Estimates, from a fitted model

# ML-estimated hardness [GPa]
ZrMnY [Im-3m] is 3.0
CH$_{4}$LiNdO$_{7}$P$_{2}$ is 3.1
YRh$_{3}$Au$_{0.22}$C$_{0.78}$ is 4.9
Fe$_{0.38}$Zr$_{0.62}$N [Fm-3m] is 16
Zr0.8W0.2C is 27
Pd$_{3}$Si$_{2}$ is 6.5
Ga$_{4}$Ti$_{3}$ is 5.3
Mo$_{2}$Ir$_{5}$PtSc$_{2}$ [P4/mbm] is 7.4
NbTaYb is 2.6
AlZn2 is 3.8
Cr$_{1.8}$Ir$_{0.2}$O$_{7}$Tl$_{2}$ is 5.2
BaFe$_{3}$Te$_{4}$ is 1.4
YP$_{6}$ is 6.2
ScZrTiNbS is 5.5
PtRh3 is 1.0
Co$_{1.6}$Cr$_{0.4}$FeGe is 6.1
SrLu$_{2}$SiNiB$_{10}$ is 24
Ti$_{0.25}$V$_{0.75}$C is 34
Co$_{0.1}$Mn$_{2.56}$Rh$_{5}$B$_{2}$ is 6.3
Ti$_{1.0152}$Si$_{0.0648}$Nb$_{0.9}$Cr$_{4.02}$ is 10
Gd$_{3}$Ga$_{4.6}$Al$_{0.4}$O$_{12}$ is 13
Mn$_{0.2}$Co$_{0.8}$B is 15
IrSb is 5.7
Ta$_{0.19}$Mn$_{2.81}$ is 7.8
In$_{6}$Pd$_{23}$ is 2.7
Sc$_{2}$PbTe$_{2}$O$_{2}$ [R-3m] is 3.1
HfCo$_{0.64}$Ag$_{1.36}$ is 4.1
Pt2.529Ir0.012Fe0.47Ni0.962Cu0.027 is 3.0
Pt0.99Pd0.08Se1.92Te0.08 is 1.6
ScPt5 is 3.7
Ti1.08Nb0.9Mn0.201Cr3.819 is 9
Y$_{1.04}$Ho$_{1.96}$NbO$_{7}$ is 9